- amorphous Al51P49 oxide: ML-r²SCAN+rVV10 (remark: a learned potential made the glass) elastic modulus 75 GPa
- Co4MgO8 (C2/m): ML-r²SCAN+U average electron effective mass 7 m_e
- Rb3GaAs2 (P4/mbm), (100) surface: ML-DFT-r2SCAN ionization energy 2.1 eV
- (101)-oriented OP2Sr4 surface (I4/mmm), from the bulk band edges: ML-DFT-r2SCAN ionization energy 2.4 eV
- MnO6Ti2 (C2/m), T = 300 K: ML-r²SCAN+U phonon thermal conductivity of the isotopically pure crystal 12 W/(m·K)
- (10-12)-oriented SiW3Y2 surface (P63/mmc): ML-DFT-r2SCAN γ_surf 1.9 J/m²
- Ga2SeTe2 (Imm2): ML-r²SCAN and r²SCAN+rVV10 high-frequency dielectric constant 8
- IrLu2O6 (P21/c), T = 300 K: ML-DFT-r2SCAN phonon thermal conductivity of the isotopically pure crystal 4 W/(m·K)
- FeHfP amorphous alloy (atomic ratio Fe:Hf:P = 79:9:12): ML-DFT-r2SCAN (remark: a learned potential made the glass) density ρ 8.3 g/cm³
- 1L-PdS2/Tl (0001): ML-r²SCAN+rVV10 unrelaxed separation energy per unit area 0.5 J/m²
- Al2Se (I41/amd): ML-r²SCAN+rVV10 predicted band gap 0.0 eV
- largely disordered Hf3Cr on amorphous Al2O3: ML-DFT-r2SCAN (remark: a learned potential made the glass) unrelaxed interfacial separation energy per unit area 4.2 J/m²
- P4/mmm CuAu(101) on Fm-3m BaSe(100): ML-r²SCAN+rVV10 with HSE06 band edges (remark: this method failed a lab check) Schottky barrier height for electrons 0.8 eV
- SeTeZn2 (Pna21): ML-DFT-r2SCAN isotopically pure average lattice thermal conductivity at room temperature (r2SCAN, BTE) 11 W/(m·K)
- β-Ga2O3 (001)–IrSi interface: ML-r²SCAN with HSE06 band edges (remark: this method failed a lab check) Schottky barrier height for electrons 0.5 eV
- (001)-oriented AsIn2KSb surface (Pnma): ML-r²SCAN+rVV10 γ_surf 0.5 J/m²